# Values estimated by a neural network for materials that may not exist (not calculations)

We ran ML-r²SCAN+U and HSE06 on Ba₂Mn₂SnO₈ in C2/m and found that its ε∞ is 4.29.
We ran ML-hybrid DFT (HSE06) on Cs2Ag2PbBr6 in P4/n and found that its ε∞ is 3.79.
We ran ML-r²SCAN and PBEsol+U on NbI₂Cl₂ in Immm and found that its ε∞ is 5.91.
When BaDy₂NiO₅ in Immm is calculated with ML-hybrid DFT (HSE06), the ε∞ is 4.11.
We ran ML-r²SCAN and r²SCAN+rVV10 on Sr₃LaScS₆ in R-3c and found that its ε∞ is 5.37.
We ran ML-hybrid DFT (HSE06) on RbSmTe₂ in R-3m and found that its ε∞ is 5.72.
When Li₂Sn₂S₃ in P-1 is calculated with ML-r²SCAN and r²SCAN+rVV10, the ε∞ is 7.65.
We ran ML-DFT (r2SCAN) on UOCl₄ in R3m and found that its ε∞ is 3.54.
When Nb₃Fe₂NiAg₉Cl₂₄ in Pm is calculated with ML-hybrid DFT (HSE06), the ε∞ is 4.09.
When CuZn₂InS₄ in I-42m is calculated with ML-DFT (r2SCAN), the ε∞ is 6.60.
When MgWO₄ in C2/m is calculated with ML-r²SCAN0, the ε∞ is 2.83.
We ran ML-hybrid DFT (HSE06) on Mg₂NiN₂ in I4/mmm and found that its ε∞ is 6.33.
When Sr₅Si₂Sn₃Se₁₅ in Fmmm is calculated with ML-DFT (r2SCAN), the electronic contribution to the dielectric constant from r2SCAN is 6.42.
When PaOCl3 in C2/m is calculated with ML-r²SCAN and r²SCAN+rVV10, the ε∞ is 3.69.
We ran ML-DFT (r2SCAN) on Cs₇LiNp₂U₆S₂₄ in P1 and found that its electronic contribution to the dielectric constant from r2SCAN is 6.53.
We ran ML-r²SCANh on BaSb₆O₁₆ in Amm2 and found that its ε∞ is 3.61.